Estimated by a model fitted to DFT

Calculations on Pm-3m ErMg (110) on I-42d CaGeN<sub>2</sub> (110) with ML-predicted r²SCAN+rVV10 (remark: this method failed a lab check: work of separation) yield a work of separation of 2.39 J/m².
Calculations on I4/mcm Ta<sub>5</sub>Si<sub>3</sub> (101) on Fm-3m Al (111) with ML-predicted r²SCAN+rVV10 yield a work of separation of 3.15 J/m².
With ML-predicted r²SCAN+rVV10, we obtain for Fm-3m Yb (100) on Pm-3m Cu<sub>3</sub>Au (111) a work of separation of 2.5 J/m².
Calculations on I4/mmm In (001) on R-3 La<sub>4</sub>Ti<sub>3</sub>O<sub>12</sub> (01-12) with ML-predicted r²SCAN+rVV10 (remark: this method failed a lab check: work of separation) yield a work of separation of 0.74 J/m².
With ML-predicted r²SCAN+rVV10, we obtain for K3P (10-10) [P63/mmc] deposited on BaNiO3 (10-10) [P63/mmc] a work of separation of 1.03 J/m².
Calculations on I4<sub>1</sub>md TaAs (101) on P-3m1 HfTe<sub>2</sub> (0001) with ML-predicted r²SCAN+rVV10 yield a work of separation of 0.36 J/m².
Calculations on P6<sub>3</sub>/mmc Co (10-10) on R-3m Sr<sub>3</sub>V<sub>2</sub>O<sub>8</sub> (0001) with ML-predicted r²SCAN+rVV10 (remark: this method failed a lab check: work of separation) yield a work of separation of 0.9 J/m².
With ML-predicted r²SCAN+rVV10, we obtain for P-6m2 LiPd (0001) on Pmc2<sub>1</sub> AlGaN<sub>2</sub> (110) [wurtzite (10-10)] (remark: this method failed a lab check: work of separation) a work of separation of 2 J/m².
With ML-predicted r²SCAN+rVV10, we obtain for Pm-3m NbIr3(111) on R-3m B6O(0001) (remark: this method failed a lab check: work of separation) a work of separation of 4.61 J/m².
Calculations on the CuZn (110)–rutile-type GeO<sub>2</sub> (101) interface with ML-predicted r²SCAN+rVV10 (remark: this method failed a lab check: a work of adhesion's change between two substrates) yield a work of separation of 1.53 J/m².
Calculations on Immm Na<sub>2</sub>PtO<sub>2</sub> (011) on P6<sub>3</sub>mc InN (0001)A with ML-predicted r²SCAN+rVV10 yield a work of separation of 1.31 J/m².
Calculations on Fm-3m Cu (110) on I-42d AgInSe<sub>2</sub> (103) with ML-predicted r²SCAN+rVV10 (remark: this method failed a lab check: work of separation) yield a work of separation of 1.69 J/m².
With ML-predicted r²SCAN+rVV10, we obtain for I4/mmm Cs<sub>2</sub>HgO<sub>2</sub> (110) on P4<sub>2</sub>/nmc HgI<sub>2</sub> (001) a work of separation of 0.25 J/m².
Calculations on Pm-3m ScPt<sub>3</sub> (100) on C2/c NdB<sub>3</sub>O<sub>6</sub> (10-1) with ML-predicted r²SCAN+rVV10 (remark: this method failed a lab check: work of separation) yield a work of separation of 1.21 J/m².
With ML-predicted r²SCAN+rVV10, we obtain for the V (110)–MoC (10−10) interface (remark: this method has passed no lab check, and failed one on pairs that react) a work of separation of 6.78 J/m².
Calculations on Pm-3m YbIn(110) on Fm-3m Co2MnAl(100) with ML-predicted r²SCAN+rVV10 yield a work of separation of 2.91 J/m².
Calculations on Fd-3m YPt<sub>2</sub> (111) on I4/mcm Hf<sub>2</sub>Si (001) with ML-predicted r²SCAN+rVV10 yield a work of separation of 4.38 J/m².
Calculations on I4/mcm CuAl<sub>2</sub> (110) on Fm-3m YH<sub>2</sub> (111) with ML-predicted r²SCAN+rVV10 yield a work of separation of 1.63 J/m².
Calculations on P-6m2 MoP (10-10) on Pnma Cr<sub>3</sub>C<sub>2</sub> (001) with ML-predicted r²SCAN+rVV10 yield a work of separation of 3.8 J/m².
With ML-predicted r²SCAN+rVV10, we obtain for P-3m1 Ta<sub>2</sub>C (01-11) on Fm-3m PbS (100) (remark: this method failed a lab check: work of separation) a work of separation of 1.98 J/m².
With ML-predicted r²SCAN+rVV10, we obtain for P4<sub>2</sub>/mnm IrO<sub>2</sub> (100) on Im-3 IrSb<sub>3</sub> (110) (remark: this method failed a lab check: work of separation) a work of separation of 2.39 J/m².
Calculations on I4/mcm Co<sub>2</sub>B (101) on I4<sub>1</sub>md TaP (001) with ML-predicted r²SCAN+rVV10 yield a work of separation of 5.22 J/m².
With ML-predicted r²SCAN+rVV10, we obtain for Ba(110) on Al2O3(0001) (corundum structure) (remark: this method failed a lab check: a work of adhesion's change between two substrates) a work of separation of 1.59 J/m².
With ML-predicted r²SCAN+rVV10, we obtain for Im-3m V(110) on Pm-3m FeNi3(111) a work of separation of 5.5 J/m².